Estimates, from a fitted model

# ML-estimated Debye characteristic temperature [kelvin]; ML-estimated volume per atom V₀ [Å³]; ML-estimated bulk modulus [GPa]
Pt4NiSe 225 15.07 210
BaGe12S4 256 23.0 40
ErMgZr4 263 24.1 74
Fe2MgS3 352 17.03 69
CuCrF2S6 262 19.13 24
Ta0.95Re0.05 268 17.89 210
ReCaSi 300 20.1 90
Pd0.77Rh0.23 310 14.50 200
InZn 166 20.3 53
CuGa (Pm-3m) 335 13.98 100
O5Sb8 238 20.1 57
EuSiPt3 202 17.76 140
Nb5TlAs2 (I4/mcm) 321 17.63 160
CdIrSr4 169 35.1 30
Mo6Ni6N 476 12.39 300
Ho7Pt2Te2 197 26.3 72